the junction between CdSe₁₋ₓTeₓ (x = 0.125) and In₀.₈₇₅Al₀.₁₂₅As₀.₅Sb₀.₅ on a (001) GaSb substrate was studied in ML-HSE06 + spin-orbit coupling (remark: this method failed a lab check), where its conduction band offset of the second layer with respect to the first layer equals 0.12 eV.

A selenium interstitial in cubic Zn₄SeO₃ [P4̄3m, cubic] was studied in ML-r²SCAN with HSE06 band edges (remark: further charges may be stable), where its (+/0) level relative to the valence band maximum equals 0.75 eV.

Within ML-r²SCAN, monoclinic RbAsF₄ [P2₁, monoclinic] is found to have a bulk elastic modulus of 14.3 GPa.

Within ML-r²SCAN+U and HSE06, orthorhombic CsSiCl₃·2H₂O [Pcca, orthorhombic] is found to have a high-frequency dielectric constant ε∞ of 2.37.

Within ML-r²SCAN, rhombohedral Sr₂PBr [R3̄m, rhombohedral] is found to have a predicted bandgap energy of 1.84 eV.

Within ML-r²SCAN+rVV10, hexagonal NiSb (0001) on top of cubic SrO (100) (remark: this method failed a lab check) is found to have a W_sep of 1.32 J m-2.

Within ML-r²SCAN, tetragonal RbBa₂VO₅ [I4/mcm, tetragonal] is found to have a hole effective mass mh* of 2.02 m₀.

Ca2Ru2SiP2 [C2/m] was studied in ML-r²SCAN, where its modulus of rigidity (G) equals 50 GPa.

amorphous Si₀.₉₇Al₀.₀₃O₁.₉₉ was studied in ML-r²SCAN with HSE06's shift (remark: a learned potential made the glass; this method failed a lab check), where its predicted Tauc band gap equals 7.89 eV.

the junction between LaGaO₃ and CaSnₓGe₁₋ₓO₃ (x = 0.5) on a (001) SrTiO₃ substrate was studied in an ML model of a dielectric-dependent hybrid + spin-orbit coupling (remark: this method failed a lab check), where its conduction band offset of the second layer with respect to the first layer equals -1.60 eV.

Zr₅Pb₃ on Si (110), with interfacial Ir was studied in ML-r²SCAN, where its interfacial energy γ equals -0.51 J m-2.

orthorhombic La₄O₄Se₃ (100)/hexagonal MoTe₂ (0001) was studied in ML-r²SCAN+rVV10 with HSE06 band edges, where its valence band offset of the film with respect to the substrate equals 0.10 eV.

monoclinic TaCO₄ [C2/m, monoclinic] was studied in ML-r²SCAN, where its static k value equals 12.3.

Within ML-r²SCAN+D4, a (0001)-oriented surface of rhombohedral NaLa₂Si₂SBr [R3m, rhombohedral] is found to have a surface energy of 0.27 J m-2.

monoclinic CsLiTlBr₃ [P2₁/m, monoclinic] was studied in ML-r²SCAN+rVV10, where its bulk elastic modulus equals 14.9 GPa.

Within ML-r²SCAN+rVV10, orthorhombic Cs₃VMoS₇ [Pbca, orthorhombic] is found to have a bulk elastic modulus of 17.5 GPa.

Within ML-r²SCAN+rVV10, orthorhombic LiC (101) on top of cubic TiC (100), lattice match 2 (remark: this method failed a lab check) is found to have a W_sep of 1.00 J m-2.

Within ML-r²SCAN, a-ZrO₂ with a crystalline NbC overlayer (remark: a learned potential made the glass) is found to have an unrelaxed W_sep of 1.79 J m-2.

orthorhombic Ta₆ZnAg₂PtRh₂ [Amm2, orthorhombic] was studied in ML-r²SCAN, where its ΔHf equals -0.24 eV per atom.

Within ML-r²SCAN, tetragonal Ag₆InAl [P4/mmm, tetragonal] is found to have a modulus of rigidity (G) of 24.3 GPa.

monolayer MoS2 on Zn(10-10) was studied in ML-r²SCAN+rVV10 with HSE06 band edges (remark: this method failed a lab check), where its Schottky barrier Φn equals 0.47 eV.

Ir in Al at 650 K was studied in ML-r²SCAN, where its free energy of solute segregation to grain boundaries equals -0.63 eV.

Within ML-r²SCAN, over all directions, orthorhombic K₂PtSeS [Imm2, orthorhombic] is found to have an electron band mass of 0.70 m₀.

In0.1875Ga0.8125As0.3125Sb0.6875/Al0.6875Ga0.3125Sb on InAs(001) was studied in ML-HSE06 + spin-orbit coupling (remark: this method failed a lab check), where its conduction band offset of the second layer with respect to the first layer equals 0.79 eV.